Au2CaPd5 (I4/mmm) by ML-r²SCAN => density of states at the Fermi level 0.546 per eV per atom
AlSi3Zr4 (Pmm2) by ML-r²SCAN => density of states at the Fermi level 0.398 per eV per atom
AlGa4Pt5 (P63/m) by ML-r²SCAN => density of states at the Fermi level 0.226 per eV per atom
GeIr3Sn4Sr2 (P-4m2) by ML-r²SCAN => density of states at the Fermi level 0.532 per eV per atom
Ag3SrZn2 (Cmcm) by ML-r²SCAN => density of states at the Fermi level 0.371 per eV per atom
Al4Cr7Rb (P-1) by ML-r²SCAN => density of states at the Fermi level 0.304 per eV per atom
Ca4Ni2Cu5 (P2/m) by ML-r²SCAN => density of states at the Fermi level 0.413 per eV per atom
LaAl3Pt (P21/m) by ML-r²SCAN => density of states at the Fermi level 0.399 per eV per atom
MoNi14Si (P-1) by ML-r²SCAN => density of states at the Fermi level 1.08 per eV per atom
Au4Hf5Ni (P4/mmm) by ML-r²SCAN => density of states at the Fermi level 0.78 per eV per atom
RuTe4Zr (Pmn21) by ML-r2SCAN+rVV10 => density of states at the Fermi level 0.283 per eV per atom
IrPd2Pt8 (C2/m) by ML-r²SCAN => density of states at the Fermi level 1.48 per eV per atom
Cu4Ga8Y (I4/mmm) by ML-r²SCAN => density of states at the Fermi level 0.276 per eV per atom
Ag4Na3S4 (Pbam) by ML-r²SCAN => density of states at the Fermi level 0.280 per eV per atom
Sc2Au2Cr (C2/c) by ML-r²SCAN => density of states at the Fermi level 0.566 per eV per atom
Co2CuIn2 (P-1) by ML-r²SCAN => density of states at the Fermi level 0.375 per eV per atom
TiRh2Cu (Pmmn) by ML-r²SCAN => density of states at the Fermi level 0.683 per eV per atom
InSbTi (I4mm) by ML-r²SCAN => density of states at the Fermi level 0.524 per eV per atom
BiYb2 (C2/m) by ML-r²SCAN => density of states at the Fermi level 0.622 per eV per atom
CuHf2P (Amm2) by ML-r²SCAN => density of states at the Fermi level 0.482 per eV per atom
Ca2Cu4GaIr8NbSn3 (I4mm) by ML-r²SCAN => density of states at the Fermi level 0.372 per eV per atom
CuIrZnZr (F-43m) by ML-r²SCAN => density of states at the Fermi level 0.607 per eV per atom
FeRu8 (I4/mmm) by ML-r²SCAN => density of states at the Fermi level 0.96 per eV per atom
FeHf8Mg2 (I-42m) by ML-r²SCAN => density of states at the Fermi level 0.83 per eV per atom
IrSr3Zn2 (Cmmm) by ML-r²SCAN => density of states at the Fermi level 0.618 per eV per atom
GaGd2Sn (Amm2) by ML-r²SCAN => density of states at the Fermi level 0.447 per eV per atom
MnNiPd14 (P4/mmm) by ML-r²SCAN => density of states at the Fermi level 1.07 per eV per atom
Cu3O12Ti4Y (Im-3) by ML-r2SCAN+U => density of states at the Fermi level 0.258 per eV per atom
CuGe3La2Ni4 (P-4m2) by ML-r²SCAN => density of states at the Fermi level 0.646 per eV per atom
Bi9LaScSn4 (Cmmm) by ML-r2SCAN+rVV10 => density of states at the Fermi level 0.465 per eV per atom
Cu4Ru3Y2 (C2/m) by ML-r²SCAN => density of states at the Fermi level 0.508 per eV per atom
Ga5Hf2 (I4/mmm) by ML-r²SCAN => density of states at the Fermi level 0.289 per eV per atom